Estimates for ideal, clean interfaces

BaSnO₃(100)/SiSe₂(010) interface by ML-estimated r2SCAN+rVV10 -> ideal work of separation 0.37 J/m^2
Pm-3m LaCd(100) on C2/m AlNbO4(001) by ML-estimated r2SCAN+rVV10 (remark: this method failed a lab check: work of separation) -> ideal work of separation 1.22 J/m^2
I41/amd MoB(001) on Pm-3m RuAl(110) by ML-estimated r2SCAN+rVV10 -> ideal work of separation 4.95 J/m^2
CuTe(001)/MgSe(100) interface by ML-estimated r2SCAN+rVV10 (remark: this method failed a lab check: work of separation) -> ideal work of separation 0.28 J/m^2
Ag(100)/HfRu(111) interface by ML-estimated r2SCAN+rVV10 -> ideal work of separation 2.76 J/m^2
IrSi(011)/YSe(100) interface by ML-estimated r2SCAN+rVV10 -> ideal work of separation 2.11 J/m^2
hexagonal BN(0001)/PtO₂(100) interface by ML-estimated r2SCAN+rVV10 -> ideal work of separation 0.54 J/m^2
BaPd(111)/ScGe(001) interface by ML-estimated r2SCAN+rVV10 -> ideal work of separation 1.63 J/m^2
Pr(0001)/Bi₂O₂Se(112) interface by ML-estimated r2SCAN+rVV10 (remark: this method failed a lab check: work of separation) -> ideal work of separation 2.39 J/m^2
PtAl(111)/NdZn(111) interface by ML-estimated r2SCAN+rVV10 -> ideal work of separation 3.31 J/m^2
Bi₄Se₃(0001)/polar orthorhombic ZrO₂(100) interface by ML-estimated r2SCAN+rVV10 (remark: this method failed a lab check: work of separation) -> ideal work of separation 0.37 J/m^2
MgAl₂C₂(101̄1)/Ag₃PS₄(100) interface by ML-estimated r2SCAN+rVV10 -> ideal work of separation 1.18 J/m^2
AgMg(110)/ReB₂(101̄0) (rhenium diboride type) stack by ML-estimated r2SCAN+rVV10 (remark: this method has passed no lab check, and failed one on pairs that react) -> ideal work of separation 3.04 J/m^2
PrB₆(111)/LaS(100) interface by ML-estimated r2SCAN+rVV10 -> ideal work of separation 1.21 J/m^2
Cu₁₅Si₄(100)/NaF(100) interface by ML-estimated r2SCAN+rVV10 (remark: this method failed a lab check: work of separation) -> ideal work of separation 0.5 J/m^2
TiN(001) on PbWO4(101) (scheelite structure) by ML-estimated r2SCAN+rVV10 (remark: this method failed a lab check: a work of adhesion's change between two substrates) -> ideal work of separation 0.96 J/m^2
Im-3m Nb(100) on Fm-3m HfC(100) by ML-estimated r2SCAN+rVV10 -> ideal work of separation 4.5 J/m^2
Pt(001)/B-terminated W₂B(001) (CuAl2 type) stack by ML-estimated r2SCAN+rVV10 (remark: this method has passed no lab check, and failed one on pairs that react) -> ideal work of separation 4.87 J/m^2
NdAlO₃(0001)/CaAl₄O₇(100) interface by ML-estimated r2SCAN+rVV10 -> ideal work of separation 2.09 J/m^2
P63/mmc C(0001) on Cmcm YGe3(010) by ML-estimated r2SCAN+rVV10 -> ideal work of separation 0.99 J/m^2
Au(100)/AlP(110) interface by ML-estimated r2SCAN+rVV10 (remark: this method failed a lab check: work of separation) -> ideal work of separation 1.59 J/m^2
BaSnO₃(100)/CrN(100) interface by ML-estimated r2SCAN+rVV10 -> ideal work of separation 3.3 J/m^2
ThRh₃(100)/monoclinic BiVO₄(010) interface by ML-estimated r2SCAN+rVV10 (remark: this method failed a lab check: work of separation) -> ideal work of separation 1.76 J/m^2
Nb₂Se(100)/Ac(111) interface by ML-estimated r2SCAN+rVV10 -> ideal work of separation 1.88 J/m^2
Pd(001)/Sr-terminated SrMoO₃(001) (cubic perovskite type) stack by ML-estimated r2SCAN+rVV10 (remark: this method has passed no lab check, and failed one on pairs that react) -> ideal work of separation 1.72 J/m^2
B₁₃C₂(011̄5)/WC(101̄0) interface by ML-estimated r2SCAN+rVV10 -> ideal work of separation 4.4 J/m^2
Mo(110)/MgBr₂(0001) interface by ML-estimated r2SCAN+rVV10 (remark: this method failed a lab check: work of separation) -> ideal work of separation 0.34 J/m^2
ZrN(100)/Y₂C(101̄4) interface by ML-estimated r2SCAN+rVV10 -> ideal work of separation 2.02 J/m^2
TaRu(110)/TaNi₃(100) interface by ML-estimated r2SCAN+rVV10 -> ideal work of separation 5.22 J/m^2
ZnGeN₂(010)/Bi₂SiO₅(100) interface by ML-estimated r2SCAN+rVV10 -> ideal work of separation 2.5 J/m^2
CuAl(001)/As₂O₅(100) interface by ML-estimated r2SCAN+rVV10 (remark: this method failed a lab check: work of separation) -> ideal work of separation 3.07 J/m^2
Sn(100) on B-ended Mo2B(001) (CuAl2 structure) by ML-estimated r2SCAN+rVV10 (remark: this method has passed no lab check, and failed one on pairs that react) -> ideal work of separation 1.87 J/m^2